Machine-learning estimates, not calculations

ML-predicted HSE06 run on bixbyite In2O3 (Ia-3), complex of barium substituting for indium and a Zn_In substitution finished: pair binding energy (Ba_In(-1) + Zn_In(0) → Ba_In–Zn_In(-1)) = 0.65 eV